Estimates, from a fitted model

Columns: ML-estimated Debye temperature [kelvin]; ML-estimated melting point [kelvin]
BaAl9Cd2 (P6/mmm), 350 1130
Ti0.0348Zr0.5452Rh0.36Se2, 210 1368
SrCo2Sn9 (P6/mmm), 230 871
CeGe2Cu, 310 1431
Li2Ti2CoIrMn2, 390 1348
YbIr2Tl2, 170 1428
Ge0.444Si0.296V0.21O2, 440 1232
LiPH3NO3, 450 704
LuFe4Sb, 300 1624
Yb0.7Ba0.3, 110 993
CeRhIn4.94Sn0.06, 230 1418
Ba0.92Ni4Sb7.8Sn4.2, 260 1067
W4Re2Te8 (R-3, no. 148), 150 1427
Ti3Ge0.95Si0.05C2, 730 2476
MoNb2B2, 660 2880
CaScC4N7, 470 1129
SRh2 (Fd-3m, no. 227), 350 1519
K2Fe3As3, 240 1251
Ir0.5742Hf0.0058Rh0.36Se2, 240 1424
CeZn3As3, 280 1417
Ir3P, 300 1870
Cd2LuPd, 210 1276
SeNb9, 290 2079
Ce3Ge6N4, 360 1585
Ni2Ge, 340 1310
Fe0.88Pt0.12 (Fm-3m, no. 225), 380 1706
SrCu2As1.86Sb0.14, 250 1277
ZrTi2Co2Pd2As4, 330 1457
BaAgSn3, 210 1051
Ca4Rh3O10, 460 1696
Ca3Fe2O6, 470 1791
F2, 160 78.0